Surrogate-model predictions

Formula; Theory; Remark; Work of separation [J/m²]
Im3̄m V(110) with a Pnnm CrB₄(100) overlayer; estimated r2SCAN+rVV10; -; 6.89
Fd3̄m Si(110) with a Pm3̄m TiRu(110) overlayer; estimated r2SCAN+rVV10; this method failed a lab check: work of separation; 4.07
Immm K₂PtS₂(011) with a P6̄m2 LiPd(101̄1) overlayer; estimated r2SCAN+rVV10; this method failed a lab check: work of separation; 0.75
R3̄m Bi₂GeTe₄(0001) with a R3̄c Ga₂O₃(0001) overlayer; estimated r2SCAN+rVV10; -; 0.36
Im-3m Ta(110) on I-42d CuAlTe2(110); estimated r2SCAN+rVV10; this method failed a lab check: work of separation; 2.31
I-42d MgGeAs2(001) on R3m GeTe(11-20); estimated r2SCAN+rVV10; -; 0.87
Ba(110) on TaN-ended Ta2N(11−21) (ε-Fe2N structure); estimated r2SCAN+rVV10; this method has passed no lab check, and failed one on pairs that react; 1.7
I4₁/amd CaCrO₄(101) with a P4̄m2 AlGaAs₂(100) [zincblende (110)] overlayer; estimated r2SCAN+rVV10; -; 1
Fm3̄m SrS(100) with a R3̄m PtCoO₂(0001) overlayer; estimated r2SCAN+rVV10; this method failed a lab check: work of separation; 2.22
P3̄m1 Sb₂Te(0001) with a P6₂22 TaGe₂(0001) overlayer; estimated r2SCAN+rVV10; -; 1.16
P3̄m1 SrZn₂As₂(101̄1) with an I4₁/amd Mo₂N(100) overlayer; estimated r2SCAN+rVV10; this method failed a lab check: work of separation; 1.47
Sc(0001) coating on V-terminated V₃Si(001) (A15 type); estimated r2SCAN+rVV10; this method has passed no lab check, and failed one on pairs that react; 3.48
Bi(0001) coating on TiO₂(110) (rutile structure); estimated r2SCAN+rVV10; this method failed a lab check: a work of adhesion's change between two substrates; 0.5
I4/mmm Ca₂ZnN₂(001) with a Pm3̄m ScPt₃(100) overlayer; estimated r2SCAN+rVV10; this method failed a lab check: work of separation; 1.67
Ir(111) coating on TiAl-terminated Ti₃AlC(111) (antiperovskite type); estimated r2SCAN+rVV10; this method has passed no lab check, and failed one on pairs that react; 5.86
Fm3̄m Co₂MnSn(111) with a Pm3̄m ScAl₃(111) overlayer; estimated r2SCAN+rVV10; -; 3.88
P6₃mc CdS(0001)A with a R3̄m SrSn₂As₂(0001) overlayer; estimated r2SCAN+rVV10; this method failed a lab check: work of separation; 0.48
Pm3̄m KZnF₃(110) with a P6₃/mmc RhTe(101̄0) overlayer; estimated r2SCAN+rVV10; this method failed a lab check: work of separation; 0.39
P2/c ZnWO₄(010) with a Fmmm Cs₂P₃(001) overlayer; estimated r2SCAN+rVV10; -; 0.32
La(111) coating on NiGe(111) (MnP type); estimated r2SCAN+rVV10; this method has passed no lab check, and failed one on pairs that react; 2.7
P4₂/mnm GeO₂(100) with a Fm3̄m ZrB₁₂(110) overlayer; estimated r2SCAN+rVV10; this method failed a lab check: work of separation; 2.67
Fd3̄m CoCr₂O₄(100) with a Fm3̄m Al(100) overlayer; estimated r2SCAN+rVV10; this method failed a lab check: work of separation; 2.61
Pm-3m TaIr3(100) on Fd-3m Ge(110); estimated r2SCAN+rVV10; this method failed a lab check: work of separation; 4.2
Cmcm Sr₂Ta₂O₇(010) with a P4̄m2 Ga₂AsP(100) [zincblende (110)] overlayer; estimated r2SCAN+rVV10; -; 0.94